Surrogate-model predictions

formula; space group; case; theory; binding energy (positive if they attract) (between neutral defects) [eV]
monoclinic HfO2; P21/c; 1NN complex of the Y_Hf substitutional defect with the Re-on-Hf substitution; estimated HSE06; 3.57